A fitted model's guesses for known or invented materials (not first-principles results)

* amorphous SiZrOxNy (Si:Zr = 83:17, O:N = 91:9): ML-r²SCAN (remark: a learned potential made the glass) static relative permittivity ε_r 5.68